Estimated by a model fitted to DFT

| Compound | Functional | Remark | Work of separation [J/m²] |
|---|---|---|---|
| tetragonal NbAs(103) deposited on rhombohedral InF₃(10-11) | estimated r2SCAN+rVV10 | this method failed a lab check: work of separation | 1.16 |
| cubic Nb(110) deposited on hexagonal Nd(0001) | estimated r2SCAN+rVV10 | - | 2.87 |